Surrogate-model predictions

Task: estimate the ML-predicted r2SCAN+rVV10 result for cubic yttrium hexaboride (111) deposited on bcc sodium(111).
Answer: work of separation (WoS) 0.92 J/m^2

Q: What does ML-predicted r2SCAN+rVV10 give for AuCu3-type TmIn3(111) deposited on cubic BaMoO3(111)?
A: The work of separation (WoS) is 2.28 J/m^2.